Approximate values from a learned model for real and hypothetical materials (not calculations):

Formula	Functional	Remark	Change in threshold voltage [V]
a-SiO<sub>2</sub>/a-HfO<sub>2</sub> interface with Pb–Th oxide interlayer (cation ratio 75:25)	ML-r²SCAN	a learned potential made the glass; this method failed a lab check; the HfO2 is largely crystalline	-0.741
a-SiO<sub>2</sub>/a-HfO<sub>2</sub> interface with Mo–Tm oxide interlayer (cation ratio 50:50)	ML-r²SCAN	a learned potential made the glass; this method failed a lab check; the HfO2 is largely crystalline	-0.130
amorphous SiO2/HfO2 with an oxide layer of Th, at 3.6×10¹⁴ cations/cm²	ML-r²SCAN	a learned potential made the glass; this method failed a lab check; the HfO2 is largely crystalline	-0.413
amorphous SiO2/HfO2 with an oxide layer of 75% Be and 25% Tc	ML-r²SCAN	a learned potential made the glass; this method failed a lab check; the HfO2 is largely crystalline	-0.003
a-SiO<sub>2</sub>/a-HfO<sub>2</sub> interface with Ba–Bi oxide interlayer (cation ratio 50:50)	ML-r²SCAN	a learned potential made the glass; this method failed a lab check; the HfO2 is largely crystalline	-1.160
a-SiO<sub>2</sub>/a-HfO<sub>2</sub> interface with Gd–Nd oxide interlayer (cation ratio 50:50)	ML-r²SCAN	a learned potential made the glass; this method failed a lab check; the HfO2 is largely crystalline	-0.523
a-SiO<sub>2</sub>/a-HfO<sub>2</sub> interface with Ca–B oxide interlayer (cation ratio 75:25)	ML-r²SCAN	a learned potential made the glass; this method failed a lab check; the HfO2 is largely crystalline	-0.719
amorphous SiO2/HfO2 with an oxide layer of 50% Pb and 50% Sr	ML-r²SCAN	a learned potential made the glass; this method failed a lab check; the HfO2 is largely crystalline	-1.103
a-SiO<sub>2</sub>/a-HfO<sub>2</sub> interface with Ba–Ta oxide interlayer (cation ratio 50:50)	ML-r²SCAN	a learned potential made the glass; this method failed a lab check; the HfO2 is largely crystalline	-0.784
a-SiO<sub>2</sub>/a-HfO<sub>2</sub> interface with Sc–Ga oxide interlayer (cation ratio 50:50)	ML-r²SCAN	a learned potential made the glass; this method failed a lab check; the HfO2 is largely crystalline	-0.032
amorphous SiO2/HfO2 with an oxide layer of 50% Ag and 50% Dy	ML-r²SCAN	a learned potential made the glass; this method failed a lab check; the HfO2 is largely crystalline	-0.835
a-SiO<sub>2</sub>/a-HfO<sub>2</sub> interface with La–Nb oxide interlayer (cation ratio 50:50)	ML-r²SCAN	a learned potential made the glass; this method failed a lab check; the HfO2 is largely crystalline	-0.374
amorphous SiO2/HfO2 with an oxide layer of 75% Cs and 25% Dy	ML-r²SCAN	a learned potential made the glass; this method failed a lab check; the HfO2 is largely crystalline	-1.769
a-SiO<sub>2</sub>/a-HfO<sub>2</sub> interface with Tc–Zr oxide interlayer (cation ratio 75:25)	ML-r²SCAN	a learned potential made the glass; this method failed a lab check; the HfO2 is largely crystalline	-0.179
a-SiO<sub>2</sub>/a-HfO<sub>2</sub> interface with Ge–W oxide interlayer (cation ratio 50:50)	ML-r²SCAN	a learned potential made the glass; this method failed a lab check; the HfO2 is largely crystalline	-0.198
a-SiO<sub>2</sub>/a-HfO<sub>2</sub> interface with Ho–Li oxide interlayer (cation ratio 75:25)	ML-r²SCAN	a learned potential made the glass; this method failed a lab check; the HfO2 is largely crystalline	-0.540